Estimated by a model fitted to DFT

## monoclinic zirconium dioxide [P2_1/c, no. 14], Ta_Zr–Nb_Zr complex
ML-estimated hybrid DFT (HSE06) results
remark: shallow levels aren't counted
charge-state transition level (+2/+1) under the CBM: 1.58 eV